# Learned estimates of DFT results for real and hypothetical materials

[ML-r2SCAN shifted to the HSE06 gap] Li2GeSe2Te [Cmc2_1]: ideal solar cell efficiency for a 0.5 μm thick absorber with direct absorption only = 14.5 %